Output of a DFT surrogate for real and hypothetical materials (not simulated directly).

CaTh2Ti8N11 (Pc, no. 7) by ML-PBEsol + SOC → ρ(300 K) 53 μΩ·cm
Zr8O5P3 (R-3m, no. 166) by ML-DFT (r2SCAN) → ρ(300 K) 77 μΩ·cm
NbNi2 (Immm) by ML-DFT (r2SCAN) → ρ(300 K) 14.6 μΩ·cm
Ca3SiGeTe (P-3m1, no. 164) by ML-DFT (r2SCAN) → ρ(300 K) 67 μΩ·cm
HfCr2B2 (P-62m, no. 189) by ML-DFT (r2SCAN) → ρ(300 K) 38.5 μΩ·cm
RuNi5 (C2/m) by ML-DFT (PBEsol) → ρ(300 K) 9.9 μΩ·cm
Yb7Au3 (P63mc, no. 186) by ML-DFT (r2SCAN) → ρ(300 K) 70 μΩ·cm
ZrTaN (P4/nmm, no. 129) by ML-PBEsol + SOC → ρ(300 K) 20.9 μΩ·cm
Cu5Te2S2 (C2/m) by ML-DFT (r2SCAN) → ρ(300 K) 64 μΩ·cm
Co3Pt4Ga (I4/mmm, no. 139) by ML-DFT (PBEsol) → ρ(300 K) 11.6 μΩ·cm
Zr8Sc3AlN4 (P4mm) by ML-DFT (r2SCAN) → ρ(300 K) 48 μΩ·cm
CaNpScS3 (P-3m1, no. 164) by ML-DFT (PBEsol) → ρ(300 K) 53 μΩ·cm
YRh3O6 (Cmmm, no. 65) by ML-DFT (PBEsol) → ρ(300 K) 37.0 μΩ·cm
WNi4Fe2Si8 (I-4m2, no. 119) by ML-DFT (r2SCAN) → ρ(300 K) 32.7 μΩ·cm
FeRuSb (F-43m, no. 216) by ML-DFT (r2SCAN) → ρ(300 K) 36.4 μΩ·cm
RbHgSb (P63/mmc, no. 194) by ML-DFT (r2SCAN) → ρ(300 K) 72 μΩ·cm